Properties predicted by machine learning for known or invented materials (not simulated directly):

an ML model of the study of adsorption in HSE06 (starting from r²SCAN's structures) run on TaCO4(130) (space group P21/c, monoclinic) finished: adsorption energy E_ads of NH3 calculated with the HSE06 hybrid functional = -1.33 eV
ML-r2SCAN run on Ni7Rh2O10 (nickel rhodium oxide) (space group P-1, triclinic), (2-21) slab finished: energy of adsorption of H2O (r²SCAN meta-GGA) = -1.15 eV
ML-RPBE run on VOSe(20-1) (space group P21/m, monoclinic) finished: nitrogen adsorption energy calculated with the RPBE functional = 1.66 eV
ML-RPBE run on intermetallic Li2Al3Ni3Pt20(10-11) (space group P3m1, trigonal) finished: *OH adsorption energy ΔE from RPBE = -0.20 eV
ML-RPBE run on Fe3Ni2 (space group P4/mmm), (105) surface finished: chlorine adsorption energy calculated with the RPBE functional = -1.38 eV
ML-RPBE run on NbPdTe2 (space group P21/c), (010) surface finished: oxygen adsorption energy calculated with the RPBE functional = 0.85 eV
ML-r2SCAN run on intermetallic CoNi3Be5(2-1-14) (space group P-31m, trigonal) finished: adsorption energy E_ads of H at the r2SCAN level = -0.79 eV
ML-RPBE run on Zr2Ti2Rh2Te5 (zirconium titanium rhodium telluride) (space group P2/m, monoclinic), (100) slab finished: oxygen adsorption energy calculated with the RPBE functional = -0.77 eV
ML-RPBE run on MgZn2O3 (magnesium zinc oxide) (space group P21/c, monoclinic), (100) slab finished: nitrogen adsorption energy calculated with the RPBE functional = 3.18 eV
ML-r2SCAN run on ScPt5As (space group P4/mmm), (001) surface finished: energy of adsorption of H2O (r²SCAN meta-GGA) = -0.36 eV
ML-r2SCAN run on AgRh2Se3 (space group P-3m1), (0001) surface finished: energy of adsorption of NH3 (r²SCAN meta-GGA) = -0.78 eV
an ML model of the study of adsorption in HSE06+D4 (starting from r²SCAN+rVV10's structures) run on Ag2ZnSiTe4(101) (space group I-4, tetragonal) finished: HSE06+D4 adsorption energy of oxygen = 0.76 eV
ML-r2SCAN run on YbBiO3 (ytterbium bismuth oxide) (space group Pm-3m, cubic), (110) slab finished: adsorption energy E_ads of H at the r2SCAN level = -0.86 eV
an ML model of the study of adsorption in HSE06 (starting from r²SCAN's structures) run on W3Re2C4 (tungsten rhenium carbide) (space group P63/mmc, hexagonal), (10-12) slab finished: HSE06-calculated chlorine adsorption energy ΔE_Cl = -2.09 eV
ML-BEEF-vdW, on RPBE's structures run on Cs2Cu3As3 (space group P-6m2), (10-10) surface finished: energy of adsorption Ead of oxygen at the BEEF-vdW level = 0.31 eV
ML-RPBE run on V8C (vanadium carbide) (space group P42/mnm, tetragonal), (100) slab finished: *OH adsorption energy ΔE from RPBE = -1.94 eV
ML-r2SCAN run on TlPtRhSe3 (thallium platinum rhodium selenide) (space group P1, triclinic), (001) slab finished: adsorption energy E_ads of H at the r2SCAN level = 0.31 eV
an ML model of the study of adsorption in HSE06 (starting from r²SCAN's structures) run on CuC2As(001) (space group P4mm, tetragonal) finished: HSE06-calculated hydrogen adsorption energy ΔE_H = 0.02 eV
ML-RPBE run on intermetallic CaV6Cu7(001) (space group C2/m, monoclinic) finished: *CO adsorption energy ΔE from RPBE = -0.85 eV
an ML model of the study of adsorption in HSE06+D4 (starting from r²SCAN's structures) run on CaTi2CuNiTe3S3(001) (space group Cm, monoclinic) finished: HSE06+D4 adsorption energy of hydrogen = 0.06 eV
ML-r2SCAN run on CrO(SeO4) (space group P-1), (01-1) surface finished: energy of adsorption of H2O (r²SCAN meta-GGA) = -0.92 eV
an ML model of the study of adsorption in HSE06+D4 (starting from r²SCAN's structures) run on intermetallic Hf2VMo2(11-20) (space group R-3m, rhombohedral) finished: HSE06+D4 adsorption energy of fluorine = -2.71 eV
ML-RPBE run on intermetallic CoAl3(001) (space group I4/mmm, tetragonal) finished: carbon adsorption energy calculated with the RPBE functional = 2.26 eV
an ML model of the study of adsorption in HSE06+D4 (starting from r²SCAN's structures) run on Sc3Sr4Si4 (scandium strontium silicide) (space group Immm, orthorhombic), (121) slab finished: HSE06+D4 adsorption energy of fluorine = -3.29 eV